Values estimated by a neural network for materials that may not exist.

We ran ML-r2SCAN+rVV10 on amorphous In69Lu31 oxide (remark: a learned potential made the glass) and found that its formation energy E_f is -2.4 eV/atom. We ran ML-r2SCAN+rVV10 on melt-quenched amorphous Hf0.66Ta0.23Al0.11O2.06 (remark: a learned potential made the glass) and found that its formation energy E_f is -3.5 eV/atom. We ran ML-r2SCAN+rVV10 on melt-quenched amorphous Si0.45Se0.31Sn0.24 (remark: a learned potential made the glass) and found that its formation energy E_f is -0.1 eV/atom. We ran ML-r2SCAN+rVV10 on melt-quenched amorphous Al0.63H0.37 (2.464 g/cc) (remark: a learned potential made the glass) and found that its formation energy E_f is 0.1 eV/atom. We ran ML-r²SCAN on amorphous B64Zr25Hf11 (remark: a learned potential made the glass) and found that its formation energy E_f is -0.5 eV/atom. We ran ML-r2SCAN+rVV10 on melt-quenched amorphous Zr0.36Si0.22Hf0.22Mg0.2O1.8 (remark: a learned potential made the glass) and found that its formation energy E_f is -3.4 eV/atom. When melt-quenched amorphous Ta0.76Al0.14Nb0.1Ox is calculated with ML-r2SCAN+rVV10 (remark: a learned potential made the glass), the formation energy E_f is -3.0 eV/atom. When melt-quenched amorphous Sb0.61As0.2Te0.16S0.03 is calculated with ML-r2SCAN+rVV10 (remark: a learned potential made the glass), the formation energy E_f is 0.1 eV/atom. When melt-quenched amorphous hafnium silicon zirconium oxynitride (Hf0.72Si0.19Zr0.09O1.634N0.244) is calculated with ML-r2SCAN+rVV10 (remark: a learned potential made the glass), the formation energy E_f is -3.3 eV/atom. We ran ML-r2SCAN+rVV10 on melt-quenched amorphous In0.39Hf0.33Zn0.28O1.52 (remark: a learned potential made the glass) and found that its formation energy E_f is -2.5 eV/atom. When a-Ni0.76Al0.24 (2.605 g/cc) is calculated with ML-r2SCAN+rVV10 (remark: a learned potential made the glass), the formation energy E_f is -0.1 eV/atom. We ran ML-r2SCAN+rVV10 on melt-quenched amorphous silicon magnesium oxynitride (Si0.7Mg0.3O1.322N0.252) (remark: a learned potential made the glass) and found that its formation energy E_f is -2.6 eV/atom. We ran ML-r2SCAN+rVV10 on melt-quenched amorphous indium gallium zinc oxide (Ga/(In+Ga+Zn) = 0.33, Zn/(In+Ga+Zn) = 0.04) (remark: a learned potential made the glass) and found that its formation energy E_f is -1.8 eV/atom. When melt-quenched amorphous AlScOx (Al:Sc = 60:40) is calculated with ML-r2SCAN+rVV10 (remark: a learned potential made the glass), the formation energy E_f is -3.5 eV/atom. We ran ML-r2SCAN+rVV10 on amorphous Te43Se37Sn20 (remark: a learned potential made the glass) and found that its formation energy E_f is -0.1 eV/atom. When amorphous Nb77Si16Co7 oxide is calculated with ML-r2SCAN+rVV10 (remark: a learned potential made the glass), the formation energy E_f is -2.8 eV/atom.